Machine-learning estimates, not calculations

[estimated r²SCAN+rVV10] Ru(0001) on BeO(11−20) (wurtzite structure) (remark: this method failed a lab check: a work of adhesion's change between two substrates): work of separation = 1.08 J/m²
[estimated r²SCAN+rVV10] orthorhombic Zr2Se(100)/orthorhombic Y3Ge5(010) interface: work of separation = 1.6 J/m²
[estimated r²SCAN+rVV10] Fe(110) on ScPO4(100) (zircon structure) (remark: this method failed a lab check: a work of adhesion's change between two substrates): work of separation = 0.99 J/m²
[estimated r²SCAN+rVV10] β-Ta2N(10-10)/trigonal SrMg2N2(0001) interface (remark: this method failed a lab check: work of separation): work of separation = 2.25 J/m²
[estimated r²SCAN+rVV10] P63/mmc Ti2AlC(0001) on Pm-3m YMg(100): work of separation = 2.69 J/m²
[estimated r²SCAN+rVV10] monoclinic HfO2(111)/ε-ZnO2H2(001) interface: work of separation = 1.39 J/m²
[estimated r²SCAN+rVV10] rhombohedral MoS2(0001)/cubic Ge(110) interface: work of separation = 0.29 J/m²
[estimated r²SCAN+rVV10] Ca(001) on NbN(001) (rock salt structure) (remark: this method has passed no lab check, and failed one on pairs that react): work of separation = 1.35 J/m²
[estimated r²SCAN+rVV10] cubic BaZrO3(110)/tetragonal BiOI(001) interface: work of separation = 0.29 J/m²
[estimated r²SCAN+rVV10] cubic Ni3Ge(111)/cubic GaSb(111)A interface (remark: this method failed a lab check: work of separation): work of separation = 1.79 J/m²
[estimated r²SCAN+rVV10] monoclinic Pt5Se4(001)/hexagonal WC(10-10) interface: work of separation = 1.68 J/m²
[estimated r²SCAN+rVV10] rhombohedral MgPdF6(01-12)/tetragonal BaWO4(101) interface: work of separation = 0.39 J/m²
[estimated r²SCAN+rVV10] tetragonal WB(112)/hexagonal LaGa2(10-12) interface: work of separation = 2.66 J/m²
[estimated r²SCAN+rVV10] Im-3m W(111) on P63/mmc Tc(0001): work of separation = 5.12 J/m²
[estimated r²SCAN+rVV10] β-Ta2N(0001)/cubic YbHg(111) interface: work of separation = 2.75 J/m²
[estimated r²SCAN+rVV10] P63/mmc Hf(10-11) on P6/mmm LaGa2(10-11): work of separation = 2.75 J/m²
[estimated r²SCAN+rVV10] Pm-3m CoGa(110) on Fm-3m Rb2Te(110) (remark: this method failed a lab check: work of separation): work of separation = 0.59 J/m²
[estimated r²SCAN+rVV10] P63/mmc V2AlC(0001) on Pnma Cd2GeAs4(001) (remark: this method failed a lab check: work of separation): work of separation = 2.65 J/m²
[estimated r²SCAN+rVV10] Pm-3m Ni3Si(110) on I4/mmm Pt2Si(112): work of separation = 3.69 J/m²
[estimated r²SCAN+rVV10] Fm-3m TaN(100) on Pm-3m ZrRu(111): work of separation = 3.37 J/m²
[estimated r²SCAN+rVV10] R-3m BaTiF6(11-20) on Pmn21 Cu2ZnSiS4(010): work of separation = 0.28 J/m²
[estimated r²SCAN+rVV10] Chevrel-phase Mo3Te4(10-11)/cubic ScB12(110) interface: work of separation = 1.35 J/m²
[estimated r²SCAN+rVV10] Fd-3m YNi2(110) on P6/mmm TiB2(10-11): work of separation = 3.84 J/m²
[estimated r²SCAN+rVV10] orthorhombic SrBi2Ta2O9(110)/orthorhombic PdF4(110) interface: work of separation = 1.89 J/m²